Estimated by a model fitted to DFT

β-Ga2O3 (space group C2/m), Cl on O's site next to Na on Ga's site / surrogate HSE06 hybrid DFT / binding energy (positive if they attract) (Cl_O(+1) + Na_Ga(0) → Cl_O–Na_Ga(+1)): 0.82 eV
3C-SiC (space group F-43m), F on C's site next to interstitial Co / surrogate HSE06 hybrid DFT / binding energy (positive if they attract) (F_C(+1) + Co_i(+1) + 2 e⁻ → F_C–Co_i(0)): 0.8 eV
sapphire (Al$_2$O$_3$), W–Y complex ($\mathrm{W_{Al}}$–$\mathrm{Y_{Al}}$) / ML-HSE06 hybrid DFT / binding energy (positive if they attract) (W_Al(-2) + Y_Al(0) → W_Al–Y_Al(-2)): 0.56 eV
AlN, S–Ni complex ($\mathrm{S_{N}}$–$\mathrm{Ni_{i}}$) / surrogate HSE06 hybrid DFT / binding energy (positive if they attract) (between neutral defects): 0.66 eV
HfO2 (space group Pca21), Nb on Hf's site next to interstitial Cu / surrogate HSE06 hybrid DFT / binding energy (positive if they attract) (Nb_Hf(+1) + Cu_i(+1) → Nb_Hf–Cu_i(+2)): 0.19 eV
GaN, La–P complex ($\mathrm{La_{Ga}}$–$\mathrm{P_{Ga}}$) / estimated HSE06 hybrid DFT / binding energy (positive if they attract) (Fermi level at the valence band's top): 0.24 eV
monoclinic ZrO$_2$ (space group P2$_1$/c), vacancy–Be complex ($\mathrm{V_{O}}$–$\mathrm{Be_{i}}$) / ML-HSE06 hybrid DFT / binding energy (positive if they attract) (v_O(0) + Be_i(+2) → v_O–Be_i(+2)): 1.29 eV
molybdenite (MoS$_2$) (space group P6$_3$/mmc), C–Cu complex ($\mathrm{C_{S}}$–$\mathrm{Cu_{i}}$) / ML-estimated HSE06 hybrid DFT / binding energy (positive if they attract) (between neutral defects): 1.83 eV